Rough figures, taken from calculations and perturbed at random

At the approximate HSE06 level, Ga substituting for Mg next to Ti in place of one Mg atom in rock-salt MgO shows a charge-conserving binding energy for Ga_Mg(-1) + Ti_Mg(0) → Ga_Mg–Ti_Mg(-1) of 0.17 eV. At the approximate HSE06 level, La substituting for Hf in the first coordination shell of a vacancy left by a missing O atom in polar orthorhombic HfO2 shows a binding energy in the neutral charge state of 3.66 eV. At the approximate HSE06 level, the B_Si substitutional defect as a nearest neighbour of one Si atom in place of a host N atom in β-Si3N4 (remark: B_Si–Si_N(0) can rearrange into a lower defect; B_Si–Si_N can rearrange into a lower defect) shows a binding energy for all-neutral constituents of 4.78 eV. According to approximate HSE06, the Ga monovacancy and the Si-on-Ga substitution on neighbouring sites in crystalline InGaZnO4, with Ga and Zn ordered in rows (remark: the host may rearrange around Si_Ga–v_Ga(+1); Si_Ga–v_Ga can rearrange into a lower defect; the host may rearrange around v_Ga(0); v_Ga can rearrange into a lower defect) has a binding energy of the +1 complex of 0.76 eV. At the approximate HSE06 level, a vacant germanium site beside an antimony atom occupying a germanium site in germanium shows an energy gain upon Sb_Ge(+1) + v_Ge(-1) → Sb_Ge–v_Ge(0) of 1.25 eV. According to approximate HSE06, the nearest-neighbour pair of O at a site normally held by As and a vacancy left by a missing Ga atom in zinc-blende GaAs (space group F-43m) (remark: the host may rearrange around O_As(-1); v_Ga can rearrange into a lower defect) has a pair binding energy for a Fermi level at the conduction band's bottom of 1.32 eV. According to approximate HSE06, C on O's site next to a vacancy of O in alpha-quartz SiO2 (remark: the host may rearrange around C_O–v_O(+4); C_O–v_O(+4) may not be converged) has a complex binding energy, C_O(+2) + v_O(+2) → C_O–v_O(+4) of -2.22 eV. According to approximate HSE06, aluminum substituting for tin next to a tantalum atom occupying a tin site in cassiterite (SnO2) has an energy released by the reaction Al_Sn(0) + Ta_Sn(+1) → Al_Sn–Ta_Sn(+1) of 0.33 eV.